# Output of a DFT surrogate for known or invented materials

* LiLa3SnS7 (P63), N on S's site: ML-HSE06 hybrid DFT (remark: further charges may be stable) (+1/0) charge transition level below the CBM 2.46 eV